Machine-learning estimates, not calculations

Within ML-predicted r²SCAN, the fluorine–vacancy pair moving on the aluminum sublattice in Al is found to have a migration barrier of 0.85 eV.

Within ML-predicted HSE, migration of the nickel interstitial in tetragonal SrTiO3 (space group I4/mcm) (doubly positive) is found to have a migration barrier of 2.08 eV.